crystal & space group & case & functional & ionisation energy [eV] \\
\hline
SiVN₃ & C2/c, no. 15 & (110) surface plane, from the bulk band edges & ML-HSE06 & 6.90 \\
K₃(SiO₃)F & R3̄c, no. 167 & (0001) surface plane, from the bulk band edges & ML-HSE06 & 5.18 \\